Learned estimates of DFT results for known or invented materials (not calculations):

When 2L-AgBiP₂S₆ (SG 148) is calculated with ML-r2SCAN+rVV10 (remark: this method failed a lab check), the ideal work of separation is 0.267 J m-2.
When a two-layer TaFe₂Te₃ slab is calculated with ML-r2SCAN+rVV10 (remark: this method failed a lab check), the ideal work of separation is 0.340 J m-2.
We ran ML-r2SCAN+rVV10 on a two-layer As₂S₃ slab (remark: this method failed a lab check) and found that its ideal work of separation is 0.261 J m-2.
We ran ML-r2SCAN+rVV10 on a two-layer HfTiTe₄ slab (remark: this method failed a lab check) and found that its ideal work of separation is 0.338 J m-2.
When a two-layer Cr₂SbSe₂ slab is calculated with ML-r2SCAN+rVV10 (remark: this method failed a lab check), the ideal work of separation is 0.416 J m-2.
We ran ML-r2SCAN+rVV10 on bilayer FeOBr (remark: this method failed a lab check) and found that its ideal work of separation is 0.232 J m-2.
We ran ML-r2SCAN+rVV10 on a two-layer AlTe slab (remark: this method failed a lab check) and found that its ideal work of separation is 0.215 J m-2.
When bilayer KC2F3O3 is calculated with ML-r2SCAN+rVV10 (remark: this method failed a lab check), the ideal work of separation is 0.167 J m-2.
When a two-layer ThTe₂Br₂ slab is calculated with ML-r2SCAN+rVV10 (remark: this method failed a lab check), the ideal work of separation is 0.229 J m-2.
When a two-layer ZrTe₅ slab is calculated with ML-r2SCAN+rVV10 (remark: this method failed a lab check), the ideal work of separation is 0.270 J m-2.
When bilayer Zn3In2O6 is calculated with ML-r2SCAN+rVV10 (remark: this method failed a lab check), the ideal work of separation is 0.434 J m-2.
We ran ML-r2SCAN+rVV10 on a two-layer Nb₂CuF₁₂ slab (remark: this method failed a lab check) and found that its ideal work of separation is 0.286 J m-2.
We ran ML-r2SCAN+rVV10 on a two-layer SbCl₃ slab (remark: this method failed a lab check) and found that its ideal work of separation is 0.200 J m-2.
We ran ML-r2SCAN+rVV10 on a two-layer AlS slab (remark: this method failed a lab check) and found that its ideal work of separation is 0.225 J m-2.
We ran ML-r2SCAN+rVV10 on a two-layer HfPtS₄ slab (remark: this method failed a lab check) and found that its ideal work of separation is 0.304 J m-2.
When a two-layer LuOI slab is calculated with ML-r2SCAN+rVV10 (remark: this method failed a lab check), the ideal work of separation is 0.265 J m-2.